CaCu$_{2}$PbS$_{4}$ (space group I$\bar{4}$2m, #121)
functional: ML-HSE06
predicted band-gap energy: 1.08 eV

Sr$_{3}$AlPIrO$_{10}$ (space group P4/mmm, #123)
functional: ML-HSE06
predicted band-gap energy: 0.90 eV

CaAl$_{2}$TeO$_{6}$ (space group C2/c, #15)
functional: ML-HSE06
predicted band-gap energy: 4.58 eV

CuSi3P4 (space group Fmm2)
functional: ML-HSE06
predicted band-gap energy: 0.04 eV

C11H13F3O7 (space group P21)
functional: ML-HSE06
predicted band-gap energy: 6.36 eV

InV$_{2}$NiN$_{2}$ (space group C2/m, #12)
functional: ML-HSE06
predicted band-gap energy: 0.00 eV

Ti16Tc8O39 (space group P21/m)
functional: ML-HSE06
predicted band-gap energy: 0.96 eV

Ir$_{3}$Te$_{2}$As$_{2}$ (space group P2$_{1}$/c, #14)
functional: ML-HSE06
predicted band-gap energy: 0.00 eV

dysprosium sulfofluoride (space group P4/nmm, #129)
functional: ML-HSE06+D3
remark: 4f levels left out
predicted band-gap energy: 2.18 eV

BiZrNbO6 (space group P21)
functional: ML-HSE06
predicted band-gap energy: 3.98 eV

Sr$_{2}$NiO$_{2}$F (space group R$\bar{3}$m, #166)
functional: ML-HSE06
predicted band-gap energy: 2.73 eV

RbCuTe (space group P6$_{3}$/mmc, #194)
functional: an ML model of an optimally tuned hybrid with spin-orbit coupling
predicted band-gap energy: 1.82 eV

LaAt$_{2}$RhPbO$_{2}$ (space group Cmc2$_{1}$, #36)
functional: ML-HSE06
predicted band-gap energy: 1.50 eV

Cu$_{3}$BSe$_{4}$ (space group I$\bar{4}$m2, #119)
functional: ML-HSE06
predicted band-gap energy: 0.00 eV

La$_{8}$TeS$_{10}$O (space group I4/mmm, #139)
functional: an ML model of an optimally tuned hybrid with spin-orbit coupling
predicted band-gap energy: 1.92 eV

Cs$_{3}$KBe$_{2}$H$_{8}$ (space group P$\bar{3}$m1, #164)
functional: ML-HSE06
predicted band-gap energy: 5.17 eV

Y$_{3}$Au$_{3}$Se$_{4}$ (space group I$\bar{4}$3d, #220)
functional: ML-GW (G₀W₀@r2SCAN)
predicted band-gap energy: 1.48 eV

Ta$_{3}$Ni$_{2}$Pd$_{2}$As$_{4}$ (space group Pm, #6)
functional: ML-HSE06
predicted band-gap energy: 0.00 eV

Li$_{2}$MgTa$_{2}$O$_{7}$ (space group Cmcm, #63)
functional: ML-HSE06
predicted band-gap energy: 4.32 eV

ScTi3Zn3InN8 (space group P3m1)
functional: ML-evGW0
predicted band-gap energy: 1.73 eV

BaLaCu$_{7}$Ag$_{7}$F$_{24}$ (space group P4/n, #85)
functional: ML-HSE06
predicted band-gap energy: 0.00 eV

CaSrCl4 (space group R-3m)
functional: ML-HSE06
predicted band-gap energy: 6.51 eV

Ruddlesden-Popper K$_{3}$Ni$_{2}$F$_{7}$
functional: ML-HSE06
predicted band-gap energy: 6.34 eV

Y$_{4}$Bi$_{2}$PSe (space group P2/m, #10)
functional: ML-HSE06
predicted band-gap energy: 0.00 eV

C$_{4}$H$_{7}$N$_{7}$O$_{4}$ (space group P$\bar{1}$, #2)
functional: ML-HSE06
predicted band-gap energy: 3.04 eV

RhAsS (space group P2$_{1}$3, #198)
functional: ML-HSE06+D3
predicted band-gap energy: 1.95 eV

BaTa$_{2}$N$_{4}$ (space group P2$_{1}$, #4)
functional: ML-HSE06
predicted band-gap energy: 3.61 eV

AgPaI$_{6}$ (space group C2/m, #12)
functional: ML-HSE06
predicted band-gap energy: 1.96 eV

Mg$_{2}$Po$_{5}$ (space group C2/m, #12)
functional: ML-HSE06
predicted band-gap energy: 0.00 eV

Cs$_{2}$Hg$_{3}$Br$_{8}$ (space group C2/m, #12)
functional: ML-HSE06
predicted band-gap energy: 3.50 eV

La$_{3}$LuSi$_{3}$GeO$_{12}$ (space group P2$_{1}$2$_{1}$2$_{1}$, #19)
functional: ML-HSE06
predicted band-gap energy: 4.27 eV

Cs$_{2}$CdU$_{3}$S$_{8}$ (space group R3m, #160)
functional: ML-G0W0 with spin-orbit coupling
predicted band-gap energy: 1.57 eV